Estimated by a model fitted to DFT

* Ca(111) [Fm-3m]/TiRu(111) [Pm-3m] interface: ML-r²SCAN+rVV10 work per unit area to separate the interface into two free surfaces 2.72 J/m2
* Al₂O₃(01-12) [R-3c]/Ag₂BaSnS₄(001) [I222] interface: ML-r²SCAN+rVV10 work per unit area to separate the interface into two free surfaces 0.71 J/m2
* NaTmS₂(0001) [R-3m]/BaO(100) [Fm-3m] interface: ML-r²SCAN+rVV10 work per unit area to separate the interface into two free surfaces 0.66 J/m2
* Mo₂C(101) [Pbcn]/Ir(111) [Fm-3m] interface: ML-r²SCAN+rVV10 work per unit area to separate the interface into two free surfaces 4.65 J/m2
* Cmcm Hf3AlN(001) on C2/m Ni3Sn4(001): ML-r²SCAN+rVV10 work per unit area to separate the interface into two free surfaces 2.79 J/m2
* P6/mmm YGa2(10-11) on Cmc21 ZrGeTe4(010): ML-r²SCAN+rVV10 (remark: this method failed a lab check: work of separation) work per unit area to separate the interface into two free surfaces 0.9 J/m2
* NbB₂(0001) [P6/mmm]/NiAl(111) [Pm-3m] interface: ML-r²SCAN+rVV10 work per unit area to separate the interface into two free surfaces 4.63 J/m2
* Pm-3m ZrRu(110) on P4/mmm TaRu(110): ML-r²SCAN+rVV10 work per unit area to separate the interface into two free surfaces 4.74 J/m2
* Cd(0001)/sinoite-type Si₂N₂O(110): ML-r²SCAN+rVV10 (remark: this method failed its lab check) reversible work per unit area to separate the interface into two free surfaces 0.91 J/m2
* Pt₅Se₄(001) [P2₁/c]/Li₂S(110) [Fm-3m] interface: ML-r²SCAN+rVV10 (remark: this method failed a lab check: work of separation) work per unit area to separate the interface into two free surfaces 0.65 J/m2
* HfH₂(112) [I4/mmm]/TiSi(210) [Pnma] interface: ML-r²SCAN+rVV10 work per unit area to separate the interface into two free surfaces 2.45 J/m2
* Co(10-10) [P6₃/mmc]/Bi₂O₂Se(101) [I4/mmm] interface: ML-r²SCAN+rVV10 (remark: this method failed a lab check: work of separation) work per unit area to separate the interface into two free surfaces 1.63 J/m2
* TiIr₃(100) [Pm-3m]/Mo₃Ge(100) [Pm-3n] interface: ML-r²SCAN+rVV10 work per unit area to separate the interface into two free surfaces 4.94 J/m2
* Ta₅B₆(010) [Cmmm]/Nb₂C(100) [Pnma] interface: ML-r²SCAN+rVV10 work per unit area to separate the interface into two free surfaces 4.4 J/m2
* Re(10-10) [P6₃/mmc]/Li(100) [Im-3m] interface: ML-r²SCAN+rVV10 work per unit area to separate the interface into two free surfaces 2.68 J/m2
* Cu₃Au(111)/zircon-type YVO₄(110): ML-r²SCAN+rVV10 (remark: this method failed a lab check: a work of adhesion's change between two substrates) reversible work per unit area to separate the interface into two free surfaces 0.68 J/m2